Surrogate-model predictions

surrogate r2SCAN gives Fe_Si with a neighbouring V_Si [-1] in SiC in F-43m (3C) an energy barrier for diffusion (excluding formation) of 3.94 eV.